Machine-learning estimates, not calculations

{"formula": "m-HfO2", "case": "nearest-neighbor Li_Hf–B_Hf pair", "xc": "estimated DFT-HSE06", "remark": "shallow levels aren't counted", "transition level above valence band (+2/+1) [eV]": 0.58}
{"formula": "GaN", "case": "nearest-neighbor Na_Ga–Ge_Ga pair", "xc": "ML-DFT-HSE06", "remark": "shallow levels aren't counted", "transition level above valence band (0/-1) [eV]": 0.76}